These calculated values have been blurred a little, so none is exact

beta-Ga2O3 (C2/m, No. 12), Ga-site Zn paired with Ga-site Si | approximate hybrid DFT (HSE06) | association energy for neutral defects (positive if bound): 3.7 eV
m-HfO2, O-site N paired with Hf-site In | approximate hybrid DFT (HSE06) | association energy for In_Hf[0] + N_O[4+] → (In_Hf-N_O)[4+] (positive if bound): 1.98 eV
GaP, P vacancy defect paired with Ga-site Si | approximate hybrid DFT (HSE06) (remark: Si_Ga–v_P can rearrange into a lower defect; v_P can rearrange into a lower defect) | association energy for neutral defects (positive if bound): 1.57 eV
4H-SiC, Si-site P paired with C-site P | approximate hybrid DFT (HSE06) | association energy for E_F at the VBM (positive if bound): -0.56 eV